Estimates for ideal, clean interfaces

Calculations on a monoclinic TaAs₂(101̄)/α-Ti₃AlC₂(0001) junction with estimated r²SCAN+rVV10 yield a W_sep of 3.37 J/m^2. Calculations on a cubic TiN(100)/tetragonal PaAs₂(001) junction with estimated r²SCAN+rVV10 yield a W_sep of 0.92 J/m^2. Calculations on a bcc Ta(110)/rhombohedral BaSnF₆(112̄0) junction with estimated r²SCAN+rVV10 (remark: this method failed a lab check: work of separation) yield a W_sep of 2.6 J/m^2. With estimated r²SCAN+rVV10, we obtain for a B2 TiRe(111)/cubic ZnS(110) junction (remark: this method failed a lab check: work of separation) a W_sep of 2.25 J/m^2. Calculations on Ce(001) on Ti-ended TiB2(0001) (aluminium diboride structure) with estimated r²SCAN+rVV10 (remark: this method has passed no lab check, and failed one on pairs that react) yield a W_sep of 3.04 J/m^2. With estimated r²SCAN+rVV10, we obtain for P4/nmm InBi(001) on Fm-3m HgPo(100) a W_sep of 0.56 J/m^2. Calculations on the CoAl(110)/NbN(001) (rock salt structure) interface with estimated r²SCAN+rVV10 (remark: this method has passed no lab check, and failed one on pairs that react) yield a W_sep of 2.59 J/m^2. Calculations on a hexagonal Zr(0001)/rhombohedral AgScO₂(0001) junction with estimated r²SCAN+rVV10 (remark: this method failed a lab check: work of separation) yield a W_sep of 3.34 J/m^2.